Estimated by a model fitted to DFT

formula & method & remark & work of separation [J/m²] \\
\hline
Cu(100) on PbSe(100) & ML-predicted r²SCAN+rVV10 & this method failed a lab check: work of separation & 1.4 \\
P63/mmc Ti2InN(0001) on P-4m2 InGaAs2(100) [zincblende (110)] & ML-predicted r²SCAN+rVV10 & this method failed a lab check: work of separation & 2.9 \\
WB(001) on ThSiO4(110) & ML-predicted r²SCAN+rVV10 & this method failed a lab check: work of separation & 1.1 \\
Cu(111) on LaPO4(010) (monazite structure) & ML-predicted r²SCAN+rVV10 & this method failed a lab check: a work of adhesion's change between two substrates & 0.6 \\
Ir(111) on VTc(110) & ML-predicted r²SCAN+rVV10 & - & 5.9 \\
bcc W(100) on OsSb2(010) & ML-predicted r²SCAN+rVV10 & this method failed a lab check: work of separation & 3.3 \\
BaAg5(10-10) on TiW(100) [bcc (100)] & ML-predicted r²SCAN+rVV10 & - & 2.5 \\
SnO2(110) on Ca4Sb2O(001) & ML-predicted r²SCAN+rVV10 & - & 1.1 \\
SnO2(100) on CaO2(001) & ML-predicted r²SCAN+rVV10 & - & 0.8 \\
Pt(111) on ScS(100) & ML-predicted r²SCAN+rVV10 & - & 3.2 \\
CaF2(110) on NaInS2(10-14) & ML-predicted r²SCAN+rVV10 & - & 0.7 \\
Sc2O2S(0001) on SnO2(100) & ML-predicted r²SCAN+rVV10 & - & 1.8 \\
TiAl(101)/YB6(111) & ML-predicted r²SCAN+rVV10 & this method has passed no lab check, and failed one on pairs that react & 3.1 \\
P2/c ZnWO4(010) on P21/c LaVO4(010) & ML-predicted r²SCAN+rVV10 & - & 0.6 \\
R-3c LaAlO3(01-12) on R-3m KPrO2(10-14) & ML-predicted r²SCAN+rVV10 & - & 1.1 \\
MnTe(10-12) on KErS2(10-11) & ML-predicted r²SCAN+rVV10 & - & 0.5 \\
Pnma ThS2(001) on R-3m Ca2PI(0001) & ML-predicted r²SCAN+rVV10 & - & 0.5 \\
Ni(111)/Si-ended V3Si(111) & ML-predicted r²SCAN+rVV10 & this method has passed no lab check, and failed one on pairs that react & 4.4 \\
ScGe(001) on Li2PdO2(001) & ML-predicted r²SCAN+rVV10 & this method failed a lab check: work of separation & 1.4 \\
V(110)/LaAlO3(10−10) & ML-predicted r²SCAN+rVV10 & this method failed a lab check: a work of adhesion's change between two substrates & 2 \\
Tl(0001)/Ti-ended Ti2SC(0001) & ML-predicted r²SCAN+rVV10 & this method has passed no lab check, and failed one on pairs that react & 2.3 \\
Im-3m Nb(100) on Pbam Pb3O4(100) & ML-predicted r²SCAN+rVV10 & this method failed a lab check: work of separation & 4 \\
ScAlN2(100) [wurtzite (11-20)] on BaCu2O2(100) & ML-predicted r²SCAN+rVV10 & - & 2.2 \\
Ag(111) on K2S(110) & ML-predicted r²SCAN+rVV10 & this method failed a lab check: work of separation & 0.6 \\
SnO2(100) on TeO3(01-12) & ML-predicted r²SCAN+rVV10 & - & 1.7 \\
Os(0001) on TaO2(110) & ML-predicted r²SCAN+rVV10 & - & 2.4 \\
VB(010) on GdSb(100) & ML-predicted r²SCAN+rVV10 & - & 2.7 \\
TaP(001) on Er(10-11) & ML-predicted r²SCAN+rVV10 & - & 3.9 \\
Pm-3m NdHg(110) on Pmmn Ag3Sn(100) & ML-predicted r²SCAN+rVV10 & - & 1.7 \\
Ccce AuSn4(001) on Fm-3m Au(100) & ML-predicted r²SCAN+rVV10 & - & 1.8 \\
Al(001)/AlF3(10−10) & ML-predicted r²SCAN+rVV10 & this method failed a lab check: a work of adhesion's change between two substrates & 0.3 \\
YAg(110) on WSi2(101) & ML-predicted r²SCAN+rVV10 & - & 3 \\